Values estimated by a neural network for known or invented materials (not calculations):

| Crystal | Space group | Case | Functional | Surface energy σ [J m⁻²] |
|---|---|---|---|---|
| Ti2Mo2Ni | I4/mmm | (001) surface | ML-r2SCAN | 2.3 |
| (11-22)-oriented trigonal ZnTaNbO6 surface | #150 | - | ML-PBEsol | 1.1 |
| ScCo8NiTeS8 | Cm | (11-1) surface | ML-r2SCAN | 0.6 |
| (101)-oriented monoclinic AuSi2Sb3 surface | #9 | - | ML-r2SCAN | 0.5 |